Estimated by a model fitted to DFT

When Pd_i diffusion in wurtzite beryllium monoxide (P63mc) (net charge 0) is calculated with ML-estimated r2SCAN meta-GGA, the migration barrier is 0.63 eV.
We ran surrogate HSE06 hybrid DFT on F migration by the vacancy mechanism in InGaAs2 (P-4m2) (ordered zinc-blende, on As's site, paired with a vacancy of As, charge +3) and found that its migration barrier is 2.2 eV.
We ran ML-predicted HSE06 hybrid DFT on substitutional Se adjacent to interstitial Li in diamond cubic elemental silicon (remark: shallow levels aren't counted) and found that its (+/0) defect level above the top of the valence band is 1.09 eV.
When Se on O's site next to Y on Hf's site in HfO2 (Pca21) is calculated with estimated HSE06 hybrid DFT, the pair binding energy (energy released on pairing) for Se_O²⁺ + Y_Hf⁻ → (Se_O–Y_Hf)⁺ is 0.58 eV.
When C on As's site next to Ga on As's site in zinc-blende GaAs (F-43m) is calculated with ML-estimated HSE06 hybrid DFT, the pair binding energy (energy released on pairing) for C_As⁻ + Ga_As⁺ → (C_As–Ga_As)⁰ is 0.48 eV.
When N_i diffusion in α-quartz germanium(IV) oxide (P3121) (triply negative) is calculated with surrogate r2SCAN meta-GGA, the migration barrier is 1.44 eV.
We ran ML-predicted HSE06 hybrid DFT on Be on Al's site next to Ta on Al's site in α-Al2O3 (R-3c) (remark: shallow levels aren't counted) and found that its (−/2−) defect level above the top of the valence band is 7.72 eV.
We ran ML-predicted HSE06 hybrid DFT on a Sc atom occupying a Sn lattice site adjacent to a Ta atom occupying a Sn lattice site in tetragonal rutile tin(IV) oxide (remark: shallow levels aren't counted) and found that its (+/0) defect level above the top of the valence band is 0.42 eV.
We ran surrogate r2SCAN meta-GGA on diffusion of the Cd_Al-V_Al complex in wurtzite aluminium nitride (P63mc) (net charge -4) and found that its migration barrier is 2.4 eV.
We ran ML-HSE06 hybrid DFT on a P atom occupying a Si lattice site adjacent to interstitial vanadium in zinc-blende Si0.5Ge0.5 (ordered alloy phase) and found that its pair binding energy (energy released on pairing) for E_F at the VBM is -0.48 eV.
When a Ga atom occupying a Mg lattice site adjacent to a Zr atom occupying a Mg lattice site in rock-salt magnesium monoxide is calculated with surrogate HSE06 hybrid DFT, the pair binding energy (energy released on pairing) for E_F at the CBM is 0.58 eV.
We ran surrogate HSE06 hybrid DFT on C on Si's site next to Zn on Si's site in 4H-SiC (P63mc) (remark: shallow levels aren't counted) and found that its (+/0) defect level above the top of the valence band is 0.07 eV.
When interstitial Fe adjacent to interstitial H in alpha-quartz silicon(IV) oxide (P3221) is calculated with ML-predicted HSE06 hybrid DFT (remark: shallow levels aren't counted), the (2+/+) defect level above the top of the valence band is 2.32 eV.
When In on B's site next to interstitial K in BN (F-43m) is calculated with ML-estimated HSE06 hybrid DFT (remark: shallow levels aren't counted), the (+/−) defect level above the top of the valence band is 5.64 eV.
When Cl on S's site next to Sc on Zn's site in zinc-blende ZnS (F-43m) is calculated with estimated HSE06 hybrid DFT (remark: shallow levels aren't counted), the (2+/+) defect level above the top of the valence band is 2.44 eV.
When diffusion of the Zn_Ir-V_Ir complex in fcc iridium (Fm-3m) is calculated with estimated r2SCAN meta-GGA, the migration barrier is 2.33 eV.
When Sn on Si's site next to interstitial Na in beta-Si3N4 (P63/m) is calculated with surrogate HSE06 hybrid DFT, the pair binding energy (energy released on pairing) for E_F at the VBM is 0.14 eV.
When Al on Zr's site next to S on O's site in monoclinic ZrO2 (P21/c) is calculated with ML-predicted HSE06 hybrid DFT (remark: shallow levels aren't counted), the (5+/3+) defect level above the top of the valence band is 1.11 eV.
When a Cd atom occupying a Hf lattice site adjacent to a Zn atom occupying a Zr lattice site in ordered Hf0.5Zr0.5O2 (Pc) (ordered alloy phase) is calculated with surrogate HSE06 hybrid DFT, the pair binding energy (energy released on pairing) for Cd_Hf²⁻ + Zn_Zr⁻ → (Cd_Hf–Zn_Zr)³⁻ is 0.11 eV.
When a Te atom occupying an O lattice site adjacent to interstitial K in sinoite (disilicon dinitride oxide) is calculated with ML-HSE06 hybrid DFT, the pair binding energy (energy released on pairing) for E_F at the VBM is -0.79 eV.
When interstitial F next to interstitial H in beta-Ga2O3 (C2/m) is calculated with surrogate HSE06 hybrid DFT, the pair binding energy (energy released on pairing) for F_i⁻ + H_i⁺ → (F_i–H_i)⁰ is 0.97 eV.
When diffusion of the O_C-V_C complex in diamond-cubic carbon (Fd-3m) (singly positive) is calculated with ML-estimated r2SCAN meta-GGA, the migration barrier is 6.52 eV.
When diffusion of the Se_P-V_P complex in zinc-blende gallium monophosphide (F-43m) (doubly negative) is calculated with estimated r2SCAN meta-GGA, the migration barrier is 3.05 eV.
When I on O's site next to La on Ti's site in anatase TiO2 (I41/amd) is calculated with estimated HSE06 hybrid DFT (remark: shallow levels aren't counted), the (2+/0) defect level below the bottom of the conduction band is 2.26 eV.
We ran surrogate HSE06 hybrid DFT on a Be atom occupying a Si lattice site adjacent to interstitial F in hafnium(IV) silicate (I41/amd) and found that its pair binding energy (energy released on pairing) for Be_Si⁰ + F_i⁺ → (Be_Si–F_i)⁺ is 1.97 eV.
We ran surrogate HSE06 hybrid DFT on a Hf atom occupying a Ga lattice site adjacent to a Ga monovacancy in wurtzite gallium mononitride and found that its pair binding energy (energy released on pairing) for E_F at midgap is 1.26 eV.
We ran surrogate HSE06 hybrid DFT on Mn on Y's site next to Si on Y's site in cubic Y2O3 (Ia-3) and found that its pair binding energy (energy released on pairing) for neutral pair from neutral constituents is 3.12 eV.
We ran ML-estimated HSE06 hybrid DFT on Pt_i diffusion in zinc-blende boron monoarsenide (F-43m) (net charge 0) and found that its migration barrier is 1.21 eV.
We ran ML-HSE06 hybrid DFT on As migration by the vacancy mechanism in ZnTe (F-43m) (zinc-blende, on Te's site, paired with a vacancy of Te, charge -1) and found that its migration barrier is 2.03 eV.
When a C atom occupying an O lattice site adjacent to interstitial Cr in A-type lanthanum sesquioxide is calculated with ML-estimated HSE06 hybrid DFT (remark: shallow levels aren't counted), the (8+/7+) defect level above the top of the valence band is 1.95 eV.
When substitutional Sr adjacent to substitutional Zn in α-germanium is calculated with estimated HSE06 hybrid DFT (remark: shallow levels aren't counted), the (−/2−) defect level above the top of the valence band is 0.47 eV.
We ran ML-HSE06 hybrid DFT on Be on Zn's site next to Na on In's site in InGaZnO4 (P2/m) (an ordered alloy) (remark: shallow levels aren't counted) and found that its (+/0) defect level above the top of the valence band is 0.37 eV.